Learned estimates of DFT results for real and hypothetical materials (not simulated directly).

Formula, Functional, Remark, Work of separation W_sep [J m-2]
"Cmce CoGe2(110) on Fm-3m Na2S(110), fit 3", ML-r2SCAN+rVV10, this method failed a lab check, 0.93
"MgSe(100)/Ba3P4(100) stack, fit 4", ML-r2SCAN+rVV10, this method failed a lab check, 0.55
P63mc MoN(10-10) on I-43m Li3NbO4(100), ML-r2SCAN+rVV10, this method failed a lab check, 1.54
Fm-3m Au(110) on P63/mmc Ru(0001), ML-r2SCAN+rVV10, this method failed a lab check, 3.31
"HfO2(011) [Pbca]/RbGeI3(100) stack, fit 3", ML-r2SCAN+rVV10, this method failed a lab check, 0.74
MnIr(112)/rhombohedral GeTe(11-20) stack, ML-r2SCAN+rVV10, this method failed a lab check, 2.72
P-3c1 Mg4Ta2O9(0001) on P-1 Nb2Se9(001), ML-r2SCAN+rVV10, this method failed a lab check, 0.40
BaAg2(011)/CoSi2(111) stack, ML-r2SCAN+rVV10, this method failed a lab check, 1.74
RbYS2(0001)/cubic GaN(100) stack, ML-r2SCAN+rVV10, this method failed a lab check, 0.44
ZnSnO3(11-20)/AgAlTe2(110) stack, ML-r2SCAN+rVV10, this method failed a lab check, 1.35
InBO3(10-14)/YSi(010) stack, ML-r2SCAN+rVV10, this method failed a lab check, 2.06
HoNiSb(100)/CaO(100) stack, ML-r2SCAN+rVV10, this method failed a lab check, 1.06
RuO2(110)/TiAl3(101) stack, ML-r2SCAN+rVV10, this method failed a lab check, 4.54
LiCl(100)/rhombohedral Al2O3(01-12) stack, ML-r2SCAN+rVV10, this method failed a lab check, 0.90
Pt(111)/LaOF(001) stack, ML-r2SCAN+rVV10, this method failed a lab check, 1.10
cubic C(110)/Bi2GeO5(100) stack, ML-r2SCAN+rVV10, this method failed a lab check, 2.53